Estimates, from a fitted model

ML-estimated hardness [HV]:
Ta0.84W0.16Ge 749
CoInPd2Si (P4/mmm) 533
C3HfTiW 2700
Cu3Mo 340
MnTa2 900
CuGaKS3 190
PdW3 800
stannic sulfate 360